Estimates, from a fitted model

# ML-estimated volume per atom [Å³]; ML-estimated Debye temperature [K]; ML-estimated formation enthalpy [eV/atom]; ML-estimated thermal conductivity k [W/(m K)]; ML-estimated bulk modulus [gigapascals]
KZn6Hg4AsSe12: 26, 188, -0.59, 0.56, 43.3
Y3RuO: 20, 278, -1.45, 3.22, 100
AgZn4As3O12: 12.9, 372, -1.56, 2.51, 97
KAlH2CO5: 10.7, 479, -2.06, 1.88, 41.4
C10H8BCl2O2: 11.8, 258, -0.24, 2.28, 10.0
SeF2C6I2O2: 18.7, 159, -0.38, 1.62, 9.7
EuBa3Si23: 20, 408, -0.24, 7.2, 80
Ni(SbSe2)2 [Pnma]: 24, 182, -0.30, 1.10, 35.9
calcium hydride fluoride (CaHF): 13.2, 524, -2.46, 4.96, 62
RbTa6CrCl18 [P-31c]: 23, 185, -1.52, 1.42, 28.8
LuCsI4: 45, 99.8, -1.65, 0.474, 11.3
ZnDyKSe3: 27, 200, -1.59, 1.29, 30.3
PtTiAs: 15.7, 274, -0.81, 3.13, 166
Na6S2BrO8F: 14.6, 360, -2.12, 1.32, 40.5
P2Pd5 [C2/c, No. 15]: 14.4, 233, -0.53, 14.8, 162
HgLi2Na2OF4: 12.1, 318, -2.40, 1.77, 56
RbAsI6: 42, 96.0, -0.46, 0.52, 9.5
Cr2AgTe3I: 27, 142, -0.38, 0.84, 41.9
Pd2Cd: 15.9, 253, -0.37, 78, 141
Ge4Sb3: 25, 250, -0.01, 9.5, 47.5
lithium zinc silicate (Li2ZnSiO4): 10.3, 600, -2.63, 6.1, 95
Eu2GaV13H10C4O29 [C2/c, No. 15]: 10.3, 487, -2.08, 3.51, 115
Li1.9V0.1PtH6: 8.5, 360, -0.30, 2.73, 33.9
barium thioaluminate (BaAl2S4): 25, 291, -1.81, 1.95, 37.6